Approximate values from a learned model for possibly hypothetical materials (not simulated directly)

Q: What does ML-r²SCAN give for dilute-limit As incorporation in cubic Ir (Fm3̄m)?
A: The heat of solution from its element is 1.61 eV.

Q: What does ML-r²SCAN+D3 give for a-Se₃₆S₃₂Ga₂₂As₁₀ (remark: a learned potential made the glass)?
A: The predicted gap without tail states is 1.58 eV.

Q: What does ML-r²SCAN+rVV10 give for tetragonal Al2 Br1 N1 O1 (I4̄m2)?
A: The mean electron effective mass is 0.37 m_e.

Task: estimate the ML-r²SCAN result for NbNi12Zn3 (P4/mmm).
Answer: plasma frequency 2.94 eV